Within ML-r2SCAN+rVV10, C14H24LiP [P-1] is found to have an average electron effective mass of 3.8 mₑ.
Within ML-DFT (PBEsol), Ti2N [P42/mnm] is found to have an intrinsic resistivity at 300 K of 20.8 μΩ·cm.
the HfO2(110) (Pca21)/AlSb(110) (F-43m) heterojunction was studied in ML-r2SCAN+rVV10 with HSE06 band edges, where its ΔEv (HfO2 relative to AlSb) equals -4.06 eV.
Within ML-r2SCAN with HSE06's shift, amorphous Ti80La12Nb8 oxide (remark: a learned potential made the glass; this method failed a lab check) is found to have a predicted Tauc bandgap Eg of 4.09 eV.
amorphous 26.6In2O3-36.7ZnO-24.1WO3-12.7SnO2 (mol%) was studied in ML-r2SCAN with HSE06's shift (remark: a learned potential made the glass; this method failed a lab check), where its predicted Tauc bandgap Eg equals 3.23 eV.
LaMgIr2Al2 [P-3m1] was studied in ML-r2SCAN meta-GGA, where its plasma energy equals 4.38 eV.
Al(001) in contact with FeSi-type RhSi(110) was studied in ML-r2SCAN+rVV10 (remark: this method failed a lab check), where its work of separation equals 2.36 J/m2.
WRu on amorphous ZrO2 with 7 O/nm² between them was studied in ML-r2SCAN meta-GGA (remark: a learned potential made the glass), where its work of separation W_sep without relaxation equals 2.59 J/m2.